{"compound": "monoclinic Al1 Au1 Cu4", "space_group": "C2/m, monoclinic", "system": "(100) surface plane", "method": "ML-RPBE", "adsorption energy of N by RPBE [eV]": 0.86}
{"compound": "CaMg2As2 (0001) [P-3m1] covered by ZrAl3 (001) [I4/mmm]", "method": "ML-r2SCAN+rVV10", "remark": "this method failed a lab check", "work of separation [J/m²]": 1.25}
{"compound": "BaMg2Bi2 (0001) [P-3m1]/BN (110) [F-43m] heterojunction", "method": "ML-r2SCAN+rVV10 with HSE06 band edges", "valence offset (film less substrate) [eV]": 3.98}
{"compound": "tetragonal As2 Ca1 La1 Pd5", "space_group": "P4/mmm, tetragonal", "method": "ML-r2SCAN", "shear modulus [GPa]": 36.7}